Rough figures, taken from calculations and perturbed at random

Q: What does approximate r2SCAN give for Ge interstitial migration in zirconium dioxide (P21/c, monoclinic) (monoclinic, 4+ charge state)?
A: The migration energy barrier Em parallel to the (1 0 0) plane is 2.63 eV.